Within ML-r2SCAN meta-GGA, monoclinic Y8IrRh2 (C2/m) is found to have an electronic DOS at the Fermi energy of 0.9 per eV per atom.

Within ML-r²SCAN+U, orthorhombic Ni2O(AsO4) (Pnma) is found to have an electronic DOS at the Fermi energy of 0.12 per eV per atom.

orthorhombic Ca2Mg6Zr3Bi7 (Pmmm) was studied in ML-r²SCAN+rVV10, where its electronic DOS at the Fermi energy equals 0.35 per eV per atom.

hexagonal Ba2Pt7Al12 (P-6) was studied in ML-r2SCAN meta-GGA, where its electronic DOS at the Fermi energy equals 0.34 per eV per atom.